- cubic tantalum (Pm3̄n), isolated Al solute atom: ML-r2SCAN meta-GGA heat of solution ΔH_sol from the pure element -0.59 eV
- hexagonal aluminum (P6₃/mmc), isolated Cr solute atom: ML-r2SCAN meta-GGA heat of solution ΔH_sol from the pure element -0.23 eV
- hexagonal rhenium (P6₃/mmc), isolated Al solute atom: ML-r2SCAN meta-GGA heat of solution ΔH_sol from the pure element -0.18 eV
- hexagonal zirconium (P6/mmm), isolated Si solute atom: ML-r2SCAN meta-GGA heat of solution ΔH_sol from the pure element -0.95 eV
- face-centered cubic platinum, isolated Sn solute atom: ML-r2SCAN meta-GGA heat of solution ΔH_sol from the pure element -1.45 eV
- hcp tungsten, isolated Ni solute atom: ML-r2SCAN meta-GGA heat of solution ΔH_sol from the pure element 0.98 eV
- cubic palladium (Fm3̄m), isolated Ni solute atom: ML-r2SCAN meta-GGA heat of solution ΔH_sol from the pure element 0.03 eV
- Ir (Fm-3m), dilute Zr solute: ML-r2SCAN meta-GGA heat of solution ΔH_sol from the pure element -2.32 eV